Surrogate-model predictions

crystal, functional, remark, work of separation [J/m²]
bcc Cs(111) grown on rock-salt MgO(100), estimated r2SCAN+rVV10, this method failed a lab check: work of separation, 0.22
cubic ZrRu(100) grown on monoclinic Y2Si2O7(010), estimated r2SCAN+rVV10, this method failed a lab check: work of separation, 1.74